Properties predicted by machine learning for materials that may not exist

With ML-r2SCAN+rVV10 with HSE06 band edges, we obtain for the orthorhombic PtO2 (010)/orthorhombic La3TaO7 (001) heterojunction, fit 2 a valence offset (film less substrate) of 0.17 eV.

With ML-r2SCAN+rVV10, we obtain for glassy SnGeTe (atomic ratio Sn:Ge:Te = 22:15:63) (remark: a learned potential made the glass) a density of 5.79 g/cm³.

With ML-r2SCAN+rVV10 with HSE06 band edges, we obtain for the cubic RbF (100)/tetragonal PtS (101) heterojunction a valence offset (film less substrate) of -3.78 eV.

With ML-r²SCAN, we obtain for SrCd2In (P2/m) an energy of formation of -0.37 eV per atom.

With ML-r²SCAN, we obtain for the (101) surface of ThSc2In5 (Immm) a work function of 3.88 eV.

Calculations on crystalline Ta3NbC4 on amorphous HfO2 with ML-r²SCAN (remark: a learned potential made the glass; this method failed a lab check) yield an effective work function of 3.95 eV.

Calculations on GeV2O7 (Pa-3) with ML-r²SCAN yield a mean lattice thermal conductivity with one isotope of each element at 300 K by the Boltzmann equation in r2SCAN of 2.39 W/(m K).

With ML-HSE06, we obtain for AlCd3Ga2Ag3Te9 (Cmc21) an electronic permittivity of 7.88.

With ML-r²SCAN, we obtain for S-doped Ir at 600 K a free energy of segregation to grain boundaries of -1.87 eV.

With ML-r²SCAN, we obtain for triclinic rubidium zinc arsenide RbZn4As3 (P-1) a hole mass of 0.50 m_e.

Calculations on SmZn2Hf2F15 (R3c) with ML-PBE0 (remark: without LO-TO splitting) yield a top optical phonon of 658 cm⁻¹.

With an ML model of a dielectric-dependent hybrid+SOC, we obtain for β-Al0.75Ga1.25O3/β-Al1.25In0.5Ga0.25O3 on a (010) β-Ga2O3 substrate (remark: this method failed a lab check) a hole barrier from the first layer into the second of 0.17 eV.

Calculations on tetragonal intermetallic SrTi3Co4 (P4/mmm) with ML-r²SCAN yield an estimated band gap of 0.00 eV.

Calculations on Fe3Ge2O8 (P21/c) (at 300 K) with ML-r2SCAN+U yield an isotopically pure lattice thermal conductivity of 7.0 W/(m K).

With ML-HSE06, we obtain for glassy Al–Ge–Sc–La–O–N (15.9 at.% Al, 12.8 at.% Ge, 7.4 at.% Sc, 2.7 at.% La, 54.5 at.% O and 6.7 at.% N) (remark: a learned potential made the glass) an estimated gap with tail states of 4.37 eV.

Calculations on tetragonal Li6Cu4Be5CrSn4S20 (I-4) with ML-HSE06 yield an estimated band gap of 1.68 eV.